Machine-learning estimates, not calculations

We ran ML-estimated r²SCAN+rVV10 on ZnS(0001)A [P6_3mc] covered by ScB2(0001) [P6/mmm] (remark: this method failed a lab check: work of separation) and found that its work per unit area to separate the interface into two free surfaces is 1.95 J/m².
We ran ML-estimated r²SCAN+rVV10 on ZrTe3(001) [P2_1/m] covered by Hf3AlN(001) [Cmcm] and found that its work per unit area to separate the interface into two free surfaces is 1.78 J/m².
When VTc(110) [Pm-3m] covered by Zr5Te6(10-11) [P-3m1] is calculated with ML-estimated r²SCAN+rVV10, the work per unit area to separate the interface into two free surfaces is 2.15 J/m².
When Ru2B3(10-10) [P6_3/mmc] covered by LaGa2(10-12) [P6/mmm] is calculated with ML-estimated r²SCAN+rVV10, the work per unit area to separate the interface into two free surfaces is 2.64 J/m².